Rough figures, taken from calculations and perturbed at random

Compound  Space group  System  Method  Remark  Result
diamond cubic Si  Fd-3m  Ge on Si's site next to interstitial Fe  approximate HSE06 hybrid DFT  -  donor level (+/0) above Ev 0.86 eV
HfZrO4  Pc  N on O's site next to Si on Hf's site, an ordered alloy  approximate HSE06 hybrid DFT  -  pairing energy ((N_O–Si_Hf)⁻ from N_O⁻ + Si_Hf⁰, isolated defects minus complex) 0.26 eV
zincblende boron nitride  #216  interstitial zirconium (Zrᵢ) diffusion, net charge +4  approximate r2SCAN meta-GGA  In r2SCAN a form with the displaced host atom further from the guest, or the host further rearranged, lies up to 0.6 eV below the lowest compact form  migration energy (Em) for three-dimensional transport 4.28 eV
aluminum nitride  -  Hf_Al–O_N pair  approximate HSE06 hybrid DFT  -  donor level (+/0) above Ev 4.46 eV